Estimates for ideal, clean interfaces

| Compound | Theory | Remark | Result |
|---|---|---|---|
| tetragonal Pb₂ZrTiO₆(100) [perovskite (110)]/cubic ZnGa₂O₄(110) interface | ML-predicted r2SCAN+rVV10 | - | work of separation (WoS) 2.66 J m⁻² |
| tetragonal Zr₅Te₄(110)/orthorhombic YGe(010) interface | ML-predicted r2SCAN+rVV10 | - | work of separation (WoS) 1.13 J m⁻² |
| face-centered cubic Al(100)/cubic ScAl₃(111) interface | ML-predicted r2SCAN+rVV10 | - | work of separation (WoS) 2.1 J m⁻² |
| CrB-type TaB(010)/cubic TiW(110) [bcc (110)] interface | ML-predicted r2SCAN+rVV10 | - | work of separation (WoS) 5.85 J m⁻² |
| bixbyite Dy₂O₃(110)/t-ZrO₂(001) interface | ML-predicted r2SCAN+rVV10 | - | work of separation (WoS) 1.65 J m⁻² |
| hexagonal TaB₂(10-12)/trigonal SrMg₂As₂(0001) interface | ML-predicted r2SCAN+rVV10 | this method failed a lab check: work of separation | work of separation (WoS) 1.85 J m⁻² |
| Pt(111)/RuB₂(110) interface | ML-predicted r2SCAN+rVV10 | this method has passed no lab check, and failed one on pairs that react | interfacial cleavage energy 4.3 J m⁻² |
| Na(110)/VC(001) interface | ML-predicted r2SCAN+rVV10 | this method has passed no lab check, and failed one on pairs that react | interfacial cleavage energy 1.13 J m⁻² |